crystal  space group  system  theory  remark  result
orthorhombic RhTaB2  Pnma  (112) face  ML-r2SCAN  -  E_vac − E_F 4.71 eV
CaGd2B10O19  C2  -  ML-r2SCAN  without LO-TO splitting  maximum zone-center phonon frequency (no LO-TO splitting) 1549 cm-1
hexagonal BeSe  P63mc  -  ML-r2SCAN+rVV10  -  G 57 GPa
two-layer TiCl3  -  -  ML-r2SCAN+rVV10  this method failed a lab check  work of adhesion 0.187 J m⁻²
orthorhombic Pt15Ni5Ca6Sr4O45  Pbca  -  ML-HSE06  -  high-frequency dielectric constant 5.26
monoclinic CdRh2Sr8  C2/m  -  ML-r2SCAN  -  predicted band-gap energy 0.00 eV
magnesium silicon oxynitride glass (Si/(Mg+Si) = 0.27, N/(N+O) = 0.3)  -  -  ML-r2SCAN  a learned potential made the glass  low-frequency dielectric constant 9.7
fcc Cu  -  Nb at infinite dilution  ML-r2SCAN  -  impurity solution energy relative to its pure element 1.32 eV